Compound, Symmetry, Theory, Result
CdZnS2, P3m1, ML-r2SCAN, high-frequency dielectric constant ε∞ (r2SCAN) 5.46
C16H12F5NO2, P21, ML-HSE06, optical dielectric constant 2.58
LiMnSi2H6O8, Cmm2, ML-r2SCAN, optical dielectric constant 2.58
LiPMoO6, Pbcn, ML-r2SCANh, optical dielectric constant 3.32
WBiSbO6, C2, ML-r2SCAN, high-frequency dielectric constant ε∞ (r2SCAN) 5.33
TaGaO4, C2/c, ML-HSE06, optical dielectric constant 4.15
SrZnSnSe4, Pnnm, ML-r2SCAN, optical dielectric constant 6.18
MgGeTeO6, P-31c, ML-r2SCAN, high-frequency dielectric constant ε∞ (r2SCAN) 3.47
TiMgO3, P-1, ML-r2SCAN, high-frequency dielectric constant ε∞ (r2SCAN) 3.50
ZnCdMg6O8, P4/mmm, ML-HSE06, optical dielectric constant 3.39
MgF3, R-3, ML-PBEsol+U, optical dielectric constant 2.35
GaMg3GdSrO7, P6_3mc, ML-HSE06, optical dielectric constant 3.24
ScCsS2, R-3m, ML-HSE06, optical dielectric constant 5.02
SmKP2O7, P2_1, ML-r2SCAN, optical dielectric constant 2.60
MgZrIrAl, F-43m, ML-r2SCAN, high-frequency dielectric constant ε∞ (r2SCAN) 18.3
Mg6Zr5Ni4O20, I-42d, ML-r2SCAN, optical dielectric constant 4.15
Mo4Zn2O9, P4_12_12, ML-r2SCAN+U and HSE06, optical dielectric constant 6.34
HgCa4Cl8, C2/m, ML-r2SCAN and r2SCAN+rVV10, optical dielectric constant 2.76
AlGa2Se2S2, P6_3/mmc, ML-r2SCAN, optical dielectric constant 6.00
Ba2Si3Ge2N8, P-6m2, ML-HSE06, optical dielectric constant 4.53
Zn12HgMg3Se16, I-4m2, ML-r2SCAN, high-frequency dielectric constant ε∞ (r2SCAN) 6.11
SrScO4B, Pnma, ML-HSE06, optical dielectric constant 3.20
Cd8Y4Sb4Se3O21, P-6, ML-r2SCAN, optical dielectric constant 4.75
Tl3Mn2TiCs3O9, P1, ML-HSE06, optical dielectric constant 3.73